Rough figures, taken from calculations and perturbed at random

At the approximate hybrid DFT (HSE06) level, the C–Ti complex (C_O–Ti_Hf) in HfO2 (hafnia) (Pca2_1, no. 29) (remark: the host may rearrange around C_O–Ti_Hf(+4)) shows a transition level (+2/+4) above Ev of 2.27 eV.